Estimated by a model fitted to DFT

| crystal | space group | system | method | remark | result |
|---|---|---|---|---|---|
| bixbyite In2O3 | - | nearest-neighbor pair of a S_O substitution and a N atom occupying an O site | ML-estimated HSE06 | shallow levels aren't counted | +3/+1 charge-state transition energy above the VBM 1.49 eV |
| theta-Al2O3 | C2/m | nearest-neighbor pair of Sr substituting for Al and a P_O substitution | ML-predicted HSE06 | shallow levels aren't counted | -1/-2 thermodynamic level (from VBM) 4 eV |
| m-HfO2 | - | N on O's site next to interstitial N | estimated HSE06 | shallow levels aren't counted | location of ε(+1/0) above the valence band edge 2.42 eV |
| monoclinic ZrO2 | - | complex of a single H interstitial and Fe substituting for Zr at nearest-neighbour separation | estimated HSE06 | shallow levels aren't counted | transition level above valence band (+2/+1) 0.56 eV |
| wurtzite AlN | - | P substituting for N with Li at a site normally held by Al as its nearest neighbour | ML-predicted HSE06 | shallow levels aren't counted | transition level above valence band (+4/+3) 0.81 eV |
| wurtzite GaN | - | nearest-neighbour configuration of the Y_Ga substitutional defect and Mo at a site normally held by Ga | estimated HSE06 | shallow levels aren't counted | ε(+1/0) above the valence band maximum 2.52 eV |
| 3C-SiC | F-43m | nearest-neighbor pair of a H_i interstitial and substitutional K on the C sublattice | surrogate HSE06 | shallow levels aren't counted | +3/+2 level, VBM-referenced 0.06 eV |
| diamond cubic Si | Fd-3m | interstitial Cu atom next to one Cr atom in an interstitial position | estimated HSE06 | shallow levels aren't counted | ε(+2/+1) referenced to the valence band edge 0.35 eV |
| α-quartz SiO2 | - | vacant Si site beside a Sn_Si substitution | surrogate HSE06 | shallow levels aren't counted | -1/-2 charge-state transition energy above the VBM 4.95 eV |
| beta-Ga2O3 | C2/m | Fe on Ga's site next to Na on Ga's site | ML-predicted HSE06 | shallow levels aren't counted | +1/0 level relative to the VBM 0.75 eV |
| HfZrO4 | Pc | Ge_Hf substitution next to a Se atom occupying an O site, an ordered alloy | ML-estimated HSE06 | shallow levels aren't counted | transition level above valence band (+8/+6) 0.37 eV |
| cuprite Cu2O | - | Fe on Cu's site next to interstitial C | ML-predicted HSE06 | shallow levels aren't counted | thermodynamic charge transition level (0/-1) from the valence band 1.28 eV |
| Ge-I | - | tellurium at a germanium site next to a germanium vacancy | surrogate HSE06 | shallow levels aren't counted | thermodynamic charge transition level (-1/-2) from the valence band 0.43 eV |
| orthorhombic Si2N2O | - | F on N's site next to Li on Si's site | ML-HSE06 | shallow levels aren't counted | position of the -1/-2 level above the VBM 4.3 eV |